ML estimates for known or invented materials (not simulated directly):

[ML-r2SCAN+rVV10 shifted to the HSE06 gap] TiRb2Br4F2 [C2/m, #12]: estimated onset energy in excess of the band gap E_g = 0.216 eV
[ML-r2SCAN+rVV10] F20H16Cu2O8 [P-1, #2]: CB1–CB2 separation = 2.21 eV
[ML-DFT-r2SCAN] Fe4CaGe [Cmmm, #65]: C44 = 57.8 GPa
[ML-r2SCAN+rVV10 shifted to the HSE06 gap] C8H6Cl2O2 [P-1, #2]: optical birefringence at 589 nm = 0.43